README: all listed values are machine-learned estimates of what the stated method would give and should not be cited as calculations or measurements. Some random noise has been added.

When an interface holding a sheet density of 4.9e14 F atoms per cm² between Bi(0001) and tungsten carbide-type TaN(10-10) (remark: not checked against measurements) is treated with ML-r2SCAN, the relaxed film-substrate work of separation is 0.0 J/m².
ML-HSE06 | the nearest-neighbour pair of an interstitial Fe atom and one Nb atom in place of a host Ga atom in zinc-blende GaP | complex binding energy (sum of the two neutral formation energies minus that of the neutral pair) | about 1.4 eV
Our ML-HSE06 estimate of the pair dissociation energy (energy needed to split the neutral pair into isolated neutral defects) for Mg on the Hf sublattice and the Nb interstitial on neighbouring sites in HfSiO4 is 7.8 eV.
Density functional theory with ML-r2SCAN puts the segregation energy (negative when the best interface site is more stable than a site inside the semiconductor) for the amorphous Ho2Si2O7/Si(001) heterointerface hosting one W atom in an interstitial position (remark: an idealized interface; a learned potential made the glass) at 0.2 eV.
At the ML-r2SCAN+rVV10 level, the relaxed adhesion energy (work per area to split the interface, minimized over which surface keeps the impurity) for NbO(110) (niobium monoxide structure) coated with Bi(0001), with Cl at a coverage of 1.67 ML at the boundary (remark: this method has passed no lab check, and failed one on pairs that react) is 0.5 J/m².
The ML-r2SCAN+rVV10 value of the work of separation for the Pt(111)/TiSi-ended Mn5Si3-type Ti5Si3(0001) stack with F at a coverage of 0.86 ML between the layers (remark: this method has passed no lab check, and failed one on pairs that react) is 0.45 J/m².
The predicted segregation energy (minimum dopant energy over interface sites minus its energy within the semiconductor) for one As atom in place of a host Si atom at the Si(111) face beneath a layer of TiB2 (remark: an idealized interface), using ML-r2SCAN, is -0.9 eV.
The table lists the ML-r2SCAN interface segregation energy (lowest-energy interface site minus semiconductor bulk site) for the TaCr2 (relaxed from COD 1527318)/Ge(001) heterointerface hosting the Ru interstitial (remark: an idealized interface) as -2.56 eV.
The ML-r2SCAN prediction for the segregation energy per atom (most stable interface position minus a position inside the semiconductor) of the As_Ge substitutional defect at the interface between amorphous SiO2 and Ge(001) (remark: an idealized interface; a learned potential made the glass) is -0.76 eV.
Estimated work of separation (relaxed, with the impurity staying on whichever surface gives the lower energy) for W(110)/tungsten carbide-type TaN(10-10) with 9.5 Cr atoms per square nanometre between film and substrate (remark: not checked against measurements) (ML-r2SCAN): 3.1 J/m2.
The ML-r2SCAN+rVV10 interfacial work of separation for Cd(0001) on HfO2(110) (polar orthorhombic hafnia structure) with F at a dose of 6.2e14 cm^-2 between them (remark: this method failed a lab check: a work of adhesion's change between two substrates) is 2.1 J/m².
For the neutral complex binding energy of vanadium substituting for Si and the Na-on-Ge substitution side by side in SiGe, ordered as zinc blende (the real alloy is random), ML-HSE06 yields 2.73 eV.
ML-HSE06 | Mg occupying one Ge site and Cu at a site normally held by Ge in adjacent positions in the SiGe, ordered as zinc blende (the real alloy is random) lattice (remark: all defects neutral) | defect-pair binding energy | 1.2 eV
In the ML-r2SCAN description of a single Sn atom replacing Si at the amorphous Dy2O3/SiGe(001) interface (remark: an idealized interface; a learned potential made the glass), the segregation energy (energy change on moving the dopant from inside the semiconductor to its most stable interface site) is -0.38 eV.
As for the Mn interstitial at the boundary between Ge(001) and a film of Pt3Si (remark: an idealized interface), the bulk-to-interface segregation energy with ML-r2SCAN comes out at about -2.7 eV.
Checked the ML-r2SCAN relaxed work of separation (impurity left on the energetically preferred surface) for the Sr(111)/TaN-ended Ta2N(-12-11) (ε-Fe2N structure) interface after the addition of an amount of S equivalent to 0.43 ML (remark: not checked against measurements) and got 1.4 J/m2.
ML-HSE06 predicts the pairwise binding energy for the nearest-neighbour configuration of Pt occupying one Te site and P on the Mo sublattice in monolayer MoTe2 (remark: all defects neutral) to be about 2.2 eV.
Note on a complex of one Sn atom in place of a host Si atom and one Hf atom in place of a host Si atom at nearest-neighbour separation in SiGe, ordered as zinc blende (the real alloy is random) (remark: all defects neutral): binding energy with ML-HSE06 is 0.4 eV.
